| Formula | Symmetry | System | Functional | E_f [eV] |
|---|---|---|---|---|
| HfPd5Au6 | Immm | neutral Au vacancy defect, Au-rich | ML-r2SCAN | 0.9 |
| Sc2Hf2Sn2C | I4/mmm | neutral C vacancy, C-rich | ML-r2SCAN | 2.2 |
| Sr16Zn8Ag8AsN7 | P21/m | neutral N vacancy defect, N-rich | ML-r2SCAN | 1.6 |
| CuAl24B7N32 | P1 | neutral N vacancy defect, N-rich | ML-r2SCAN | 1.1 |
| Hf2ZnN | R-3m | neutral N vacancy defect, N-rich | ML-r2SCAN | 4.4 |
| Cr6O11 | P-1 | neutral O vacancy defect, O-rich | ML-r2SCAN+U | 2.8 |
| MgBa2PdTe | P63/mmc | neutral Te vacancy defect, Te-rich | ML-r2SCAN | 4.2 |
| Y2SiTe | R-3m | neutral Te vacancy defect, Te-rich | ML-r2SCAN | 4.0 |